According to ML-HSE, triclinic KGdAg<sub>2</sub>B<sub>2</sub>W<sub>2</sub>O<sub>12</sub> (P-1) has an electronic contribution to the dielectric constant of 3.62. At the ML-HSE level, triclinic U<sub>2</sub>AlO<sub>5</sub>F<sub>5</sub> (P1) shows an electronic contribution to the dielectric constant of 2.76. At the ML-r²SCAN and r²SCAN+rVV10 level, monoclinic CdGa<sub>2</sub>Se<sub>4</sub> (C2) shows an electronic contribution to the dielectric constant of 6.63. According to ML-HSE, trigonal CsNaSiF<sub>6</sub> (P312) has an electronic contribution to the dielectric constant of 1.86. According to ML-r²SCANh, MgZn3F8 (Cm) has an electronic contribution to the dielectric constant of 2.07. At the ML-HSE level, rhombohedral CsScSeS (R3m) shows an electronic contribution to the dielectric constant of 5.40. At the ML-HSE level, tetragonal KGdTe<sub>4</sub> (P4/nbm) shows an electronic contribution to the dielectric constant of 8.5. According to ML-r²SCAN and r²SCAN+rVV10, β-MgSO<sub>4</sub> has an electronic contribution to the dielectric constant of 2.51. According to ML-HSE, Cd2PtB2O7 (P-421m) has an electronic contribution to the dielectric constant of 4.26. At the ML-r²SCAN level, orthorhombic Ca<sub>3</sub>CdO<sub>4</sub> (Pmn2<sub>1</sub>) shows an electronic contribution to the dielectric constant of 3.43. According to ML-r²SCAN+U and HSE06, triclinic K<sub>2</sub>Li<sub>3</sub>Fe<sub>3</sub>GeO<sub>9</sub> (P-1) has an electronic contribution to the dielectric constant of 3.11. According to ML-r²SCAN, monoclinic LaAlSe<sub>2</sub> (Pm) has an electronic contribution to the dielectric constant of 13.0.